{"compound": "MnMg3Al2", "space_group": "P4/mmm", "method": "ML-DFT (r2SCAN)", "−Re(ε)/Im(ε) at a wavelength of 633 nm": 0.60}